Estimated by a model fitted to DFT

Compound  Space group  Case  Functional  Remark  Result
diamond  -  first-neighbour pair formed by the Ga-on-C substitution and Bi substituting for C  surrogate HSE06  shallow levels aren't counted  -1/-2 thermodynamic level (from VBM) 4.82 eV
cuprite Cu2O  -  one Zr atom in place of a host Cu atom as a nearest neighbour of a vacancy left by a missing Cu atom  surrogate HSE06  -  neutral-state association energy 2.34 eV
crystalline InGaZnO4, with Ga and Zn ordered in rows  -  Be in place of one Ga atom paired with a vacancy on the In site  estimated HSE06  shallow levels aren't counted  ε(-1/-3) − E_V 1.64 eV
wurtzite ZnO  -  As on Zn's site next to interstitial Zn  surrogate HSE06  -  neutral complex dissociation energy 0.5 eV
germanium  -  extra, interstitial hydrogen atom next to a potassium interstitial  ML-predicted HSE06  -  binding energy for all-neutral constituents 1.34 eV
HfZrO4  Pc  Li_Zr-W_Zr pair, an ordered alloy  ML-predicted HSE06  -  binding energy of the neutral pair 4.75 eV
monoclinic HfO2  P21/c  Te on O's site next to a vacancy of O  ML-estimated HSE06  shallow levels aren't counted  transition level above valence band (+2/+1) 4.14 eV
3C-SiC  F-43m  single Si vacancy paired with Zn substituting for Si at nearest-neighbour distance  ML-HSE06  shallow levels aren't counted  position of the 0/-1 level above the VBM 0.81 eV
bulk hexagonal BN  -  Ag on B's site next to Sc on B's site  ML-predicted HSE06  shallow levels aren't counted  transition level above valence band (0/-1) 2.1 eV
silicon  -  one N atom in an interstitial position and a single Si vacancy side by side  ML-estimated HSE06  -  binding energy (positive if they attract) (v_Si(0) + N_i(+1) → v_Si–N_i(+1)) 2.62 eV
β-Si3N4  -  C on the Si site next to Sn at a Si site  ML-estimated HSE06  -  binding energy associated with C_Si(-2) + Sn_Si(-2) → C_Si–Sn_Si(-4) -0.02 eV
wurtzite AlN  -  As on N's site next to Mg on Al's site  ML-estimated HSE06  -  pair binding energy (As_N(+1) + Mg_Al(-1) → As_N–Mg_Al(0)) 0.9 eV